Machine-learning estimates, not calculations

Crystal & Functional & Remark & Work per unit area to separate the interface into two free surfaces [J/m^2] \\
\hline
orthorhombic NiSi (011)/tetragonal HfH$_{2}$ (112) & ML-r2SCAN+rVV10 & - & 3.41 \\
monoclinic NbTe$_{2}$ (10$\bar{1}$)/trigonal CaMg$_{2}$Sb$_{2}$ (10$\bar{1}$1) & ML-r2SCAN+rVV10 & this method failed a lab check: work of separation & 0.33 \\